Machine-learning estimates, not calculations

[ML-estimated r2SCAN+rVV10] trigonal Er2O2Se (0001) with a hexagonal V2AlC (0001) overlayer (remark: this method failed a lab check: work of separation): ideal work of separation = 2.41 J m-2
[ML-estimated r2SCAN+rVV10] orthorhombic SrCaSi (001) with a β-Ta2N (10-10) overlayer (remark: this method failed a lab check: work of separation): ideal work of separation = 1.97 J m-2